Estimated by a model fitted to DFT

P63/mmc WB2(0001) on Pm-3n Cr3Si(110) by surrogate r2SCAN+rVV10 -> W_sep 5.8 J m-2
Pmmn Cu3Ge(001) on I41/a SrMoO4(101) by surrogate r2SCAN+rVV10 (remark: this method failed a lab check: work of separation) -> W_sep 0.5 J m-2
P-3m1 ZrS2(0001) on Fm-3m Na2Se(111) by surrogate r2SCAN+rVV10 -> W_sep 0.3 J m-2
Fddd TiGe2(111) on Pnma TiB(001) by surrogate r2SCAN+rVV10 -> W_sep 3.3 J m-2